Fr₃K(SeO₃)₂ (P-3m1, #164)
functional: ML-r²SCAN
effective mass of holes: 5.7 m₀

amorphous Mo49Hf38Si13 oxide
functional: ML-r²SCAN+rVV10
remark: a learned potential made the glass
density ρ: 5.77 g/cc

InB (Immm)
functional: ML-PBEsol+SOC
resistivity ρ at 300 K: 8.4 μΩ-cm

Ni₄CuSn (C2/m, #12), (001) facet
functional: ML-r²SCAN
work function: 4.59 eV

ErSb on an AlP(001) substrate
functional: ML-r²SCAN
γ_int: 0.67 J/m^2

C₁₇H₁₂Cl₂FeO (P-1, #2), (100) facet
functional: ML-r²SCAN+rVV10
surface energy per unit area: 0.10 J/m^2

Zr₂Si on a H-terminated diamond(111) substrate
functional: ML-r²SCAN
γ_int: 1.03 J/m^2

amorphous Fe76Mg24 oxide
functional: ML-r²SCAN+rVV10
remark: a learned potential made the glass
ΔEf: -2.23 eV atom⁻¹